# Values estimated by a neural network for known or invented materials (not first-principles results)

According to ML-GW (G0W0 from HSE06), Ir3O8P [P2, monoclinic] has a predicted band gap of 0.8 eV.